| compound | symmetry | case | theory | remark | result |
|---|---|---|---|---|---|
| rhombohedral GeTe (11-20) on top of SnO2 (101), fit 2 | - | - | ML-r²SCAN+rVV10 | this method failed a lab check | W_sep 1.0 J m⁻² |
| AlGaN2 (10-10)–ScH2 interface | - | - | ML-r²SCAN with HSE06 band edges | this method failed a lab check | Schottky barrier height for electrons 1.6 eV |
| Zn4Co2AsWO12 | C2/c, no. 15 | - | ML-r²SCAN+U | - | effective mass of holes 7 m₀ |
| GaSb0.125P0.875/Al0.5Ga0.5As0.25Sb0.75, pseudomorphic on InAs0.5P0.5(001) | - | - | ML-HSE06 + spin-orbit coupling | this method failed a lab check | valence band discontinuity ΔE_v (positive if higher in GaP0.875Sb0.125) -0.1 eV |
| amorphous Zr0.61Si0.39O1.286N0.476 | - | - | ML-r²SCAN+rVV10 | a learned potential made the glass | energy of formation from the elements -2.8 eV per atom |
| ordered Mg0.7Zn0.3 | C2/m, no. 12 | Zn_i diffusion, path: the easiest | ML-r²SCAN on a learned potential's paths | - | diffusion energy barrier 0.3 eV |
| Cu4ZrTh7Sb12 | P-4m2, no. 115 | - | ML-r²SCAN, quasi-harmonic to first order | - | mean linear thermal expansion coefficient at 300 K from r2SCAN 12 ×10⁻⁶ K⁻¹ |
| rubidium fluoride | Fm-3m, no. 225 | - | ML-HSE06 hybrid DFT | - | clamped-ion dielectric permittivity ε(∞) 2.0 |
| TaAg3O4 | P2/c, no. 13 | - | ML-r²SCAN+rVV10 | - | predicted E_gap 1.2 eV |
| NaTaO3/PbGe0.75Ti0.25O3, pseudomorphic on Ba0.5Pb0.5SnO3(001) | - | - | an ML model of a dielectric-dependent hybrid + spin-orbit coupling | this method failed a lab check | conduction band discontinuity ΔE_c (positive if higher in PbTi0.25Ge0.75O3) -0.6 eV |
| Sn6Ba5O15 | P-3m1, no. 164 | - | ML-r²SCAN+rVV10 | - | effective mass of holes 1.2 m₀ |
| InGaP2 (001)–HfOs interface | - | - | ML-r²SCAN with HSE06 band edges | this method failed a lab check | Schottky barrier height for electrons 0.7 eV |
| ordered Hf0.25Zr0.75N | Pm-3m, no. 221 | - | ML-r2SCAN meta-GGA | - | modulus of rigidity 166 GPa |
| amorphous 25.8Ta2O5-41.5SiO2-32.7HfO2 (mol%) | - | - | ML-r²SCAN+rVV10 | a learned potential made the glass | elastic modulus 85 GPa |
| ordered GaSb0.5As0.5 | Pna2_1, no. 33 | (1 0 0) facet | ML-RPBE | - | chlorine adsorption energy calculated with the RPBE functional -0.3 eV |
| P63/mmc Zr3Al3C5(0001) on P63/mmc MoTe2(0001), fit 2 | - | - | ML-r²SCAN+rVV10 | this method failed a lab check | W_sep 1.1 J m⁻² |
| Gd2CBr2 | R-3m, no. 166 | (0001) facet | ML-r²SCAN+rVV10 | - | valence band maximum below the vacuum level 5.8 eV |
| GaIn4Ba2F13 | I4mm, no. 107 | - | ML-r2SCAN meta-GGA | - | effective mass of holes 4 m₀ |
| Ta3O7F | Cm, no. 8 | - | ML-HSE06 hybrid DFT | - | predicted E_gap 4.2 eV |
| amorphous Ga49In28Si15Se8 oxide | - | - | ML-r²SCAN+rVV10 | a learned potential made the glass | elastic modulus 96 GPa |
| CaNa3Ba2B9S18 | Pnna, no. 52 | - | ML-HSE06 hybrid DFT | - | clamped-ion dielectric permittivity ε(∞) 4.1 |
| HfGaLuO5 | P2/m, no. 10 | - | ML-r²SCANh | - | predicted E_gap 5.1 eV |
| NpFeO4 | P2_1/c, no. 14 | - | ML-r²SCAN+U | without LO-TO splitting | highest phonon wavenumber at q = 0 (without LO–TO splitting) 726 cm⁻¹ |
| UAuAl2 | P4/mmm | - | ML-r2SCAN meta-GGA | - | E_form -0.4 eV per atom |
| Ag2InGaO4 | C2/c | Sn on In's site | ML-DD-RSH-CAM | further charges may be stable | charge-state transition level (+/0) referenced to the VBM 2.4 eV |
| Al0.125In0.875As/GaSb, pseudomorphic on InAs(001) | - | - | ML-HSE06 + spin-orbit coupling | this method failed a lab check | conduction band discontinuity ΔE_c (positive if higher in GaSb) 0.8 eV |
| amorphous Mg48Ta39Ti13 oxide | - | - | ML-HSE06 hybrid DFT | a learned potential made the glass | predicted band gap including tail states 4.6 eV |
| Ni(111) on Ti-ended Ti2GaC(0001) (211 MAX structure) | - | - | ML-r²SCAN+rVV10 | this method failed a lab check | W_sep 5.4 J m⁻² |
| In0.625Ga0.375As/In0.875Ga0.125P on InP(001) | - | - | ML-HSE06 + spin-orbit coupling | this method failed a lab check | conduction band discontinuity ΔE_c (positive if higher in In0.875Ga0.125P) 0.4 eV |
| V5TiC6 | C2/m, no. 12 | - | ML-r2SCAN meta-GGA | - | E_form -0.6 eV per atom |
| Mg6HfS8 | Fm-3m | (331) surface | ML-r²SCAN+rVV10 | - | valence band maximum below the vacuum level 5.8 eV |
| ordered Al0.75In0.25Ag3F6 | Ima2, no. 46 | - | ML-r²SCAN+rVV10 | - | E_form -2.1 eV per atom |